crystal & symmetry & case & functional & remark & result \\
\hline
Pbca ZnAs(010) on P3221 SiO2(10-10) & - & - & ML-r2SCAN+rVV10 with HSE06 band edges & - & valence-band offset (ZnAs minus SiO$_2$) 4.09 eV \\
(001) Ba$_5$Ge$_2$ surface & #15 & - & ML-DFT-r2SCAN & - & adsorption energy of CO calculated with the r²SCAN functional -1.43 eV \\
Ca$_2$N/single-layer BiOBr & - & - & ML-r2SCAN+rVV10 with HSE06 band edges & this method failed a lab check & n-type Schottky barrier -0.67 eV \\
CaMgSi$_2$O$_6$ & #14 & Au$_\text{Si}$ center, at the allowed chemical potentials that minimize its formation energy & ML-r2SCAN with HSE06 band edges & further charges may be stable & formation energy with the Fermi level at midgap 3.34 eV \\